Properties predicted by machine learning for materials that may not exist (not first-principles results):

Task: estimate the ML-r²SCAN+rVV10 result for Co₂O₆Rb₃Tl (No. 7).
Answer: mass density 5.43 g cm⁻³

Task: estimate the ML-DFT-r2SCAN result for HfN₆Nb₂Ta₉ (No. 157).
Answer: mass density 14.4 g cm⁻³